Learned estimates of DFT results for known or invented materials:

When the LaAl0.5Lu0.5O3/KTaO3 interface on a (001) PbSn0.5Ti0.5O3 substrate is calculated with an ML model of a dielectric-dependent hybrid with spin–orbit coupling (remark: this method failed a lab check), the band offset CBM(KTaO3) − CBM(LaAl0.5Lu0.5O3) is -3.07 eV.
We ran ML-HSE06 with spin–orbit coupling on AlAs0.5P0.5/AlP on InP(001) (remark: this method failed a lab check) and found that its band offset VBM(AlAs0.5P0.5) − VBM(AlP) is 0.13 eV.
We ran ML-DFT (r2SCAN) on Ag2RuTi2(110) (space group I4/mmm) and found that its work function φ is 4.43 eV.
When potassium tin trichloride (space group R3c) is calculated with ML-r²SCAN+rVV10, the mh* is 1.10 m₀.
When rhombohedral CaCO3(10-11) with a monoclinic NdS2(100) overlayer is calculated with ML-r²SCAN+rVV10 (remark: this method failed a lab check), the work of separation (WoS) is 0.75 J/m^2.
We ran ML-DFT (r2SCAN) on amorphous Hf71Zn23Si6 oxynitride with 13% N (remark: a learned potential made the glass) and found that its static dielectric constant is 18.7.
When a-Ti0.53La0.4Pb0.07O1.73 is calculated with ML-DFT (r2SCAN) (remark: a learned potential made the glass), the static dielectric constant is 25.7.
We ran ML-r²SCAN+rVV10 on Pd(111) in contact with Ti-ended 211 MAX-structured Ti2SnC(0001) (remark: this method failed a lab check) and found that its interfacial cleavage energy is 5.64 J/m^2.